1. Ir<sub>3</sub>Pb in Pm-3m, (111) facet: an ML model of the study of adsorption in HSE06 (starting from r²SCAN's structures) ΔE_N* (HSE06) -0.39 eV
2. ScTi<sub>2</sub>Zn<sub>9</sub> in R-3m, (0001) facet: ML-r²SCAN DFT-r2SCAN OOH adsorption energy 2.27 eV
3. UHf<sub>4</sub>N<sub>5</sub> in R-3m, (0001) facet: ML-RPBE DFT-RPBE adsorption energy E<sub>ads</sub> of N -1.66 eV
4. Rh<sub>2</sub>Er<sub>3</sub>Se<sub>7</sub>S in Cm, (31-2) facet: ML-RPBE DFT-RPBE adsorption energy E<sub>ads</sub> of O 0.57 eV
5. orthorhombic Cu2 Ge1 S4 Zn1 in Pmn2$_{1}$, (010) surface plane: ML-RPBE DFT-RPBE adsorption energy E<sub>ads</sub> of H 1.13 eV
6. Ir7In in Fm-3m, (111) surface: ML-r²SCAN DFT-r2SCAN H<sub>2</sub>O adsorption energy -0.54 eV
7. La2MoC2 in P42/mnm, (001) surface: an ML model of the study of adsorption in HSE06+D4 (starting from r²SCAN's structures) S* adsorption energy ΔE<sub>ads</sub> (hybrid DFT, HSE06+D4) -3.60 eV
8. Y<sub>2</sub>Rh<sub>5</sub>CuSi<sub>2</sub> in P4/mbm, (310) facet: an ML model of the study of adsorption in HSE06 (starting from r²SCAN's structures) ΔE_S* (HSE06) -2.59 eV
9. LaPtBa in P-62m, (21-30) facet: ML-BEEF-vdW, on RPBE's structures BEEF-vdW-computed energy of adsorption for CH<sub>3</sub> 0.38 eV
10. Ta4Au4C3 in R-3m, (10-17) surface: an ML model of the study of adsorption in HSE06 (starting from r²SCAN+rVV10's structures) HSE06 adsorption energy of CO -1.60 eV
11. La<sub>4</sub>AgPtAu<sub>6</sub> in Imm2, (010) facet: ML-RPBE DFT-RPBE adsorption energy E<sub>ads</sub> of O -1.09 eV
12. Mg2GaIn in P4/mmm, (001) surface: ML-r²SCAN DFT-r2SCAN CO adsorption energy -0.60 eV
13. Al2Th4N3 in P-3m1, (01-11) surface: ML-r²SCAN DFT-r2SCAN CO adsorption energy -1.97 eV
14. VP in P6<sub>3</sub>/mmc, (10-10) facet: ML-RPBE DFT-RPBE adsorption energy E<sub>ads</sub> of C 2.76 eV
15. Ba<sub>2</sub>MnHf<sub>2</sub>O<sub>7</sub> in P-42<sub>1</sub>m, (101) facet: an ML model of the study of adsorption in HSE06 (starting from r²SCAN's structures) HSE06 adsorption energy of H<sub>2</sub>O -0.91 eV
16. Na<sub>2</sub>WGeO<sub>6</sub> in P4<sub>2</sub>/m, (112) facet: an ML model of the study of adsorption in HSE06 (starting from r²SCAN's structures) ΔE_F* (HSE06) 0.88 eV